Surrogate-model predictions

With ML-r2SCAN+rVV10, we obtain for tetragonal TaP(001) on tetragonal IrO2(110) an ideal work of separation of 5.8 J/m^2.
With ML-r2SCAN+rVV10, we obtain for tetragonal Ta5Si3(110) on rhombohedral ZnPtF6(01-12) (remark: this method failed a lab check: work of separation) an ideal work of separation of 3.89 J/m^2.